According to ML-r²SCAN, Y₂AlB₁₀ [I-4m2] has a formation energy of -0.4 eV/atom. According to ML-r²SCAN, Nd₂O₃ [C2/m] has a mean linear thermal expansion at 300 K of 9 ppm/K. At the ML-r²SCAN+rVV10 level, NpP₂O₆F₂ [C2/m] shows a bulk modulus of 45 GPa. At the ML-r²SCAN level, MgMn₄S₅ [P3m1] shows a static dielectric constant of 8.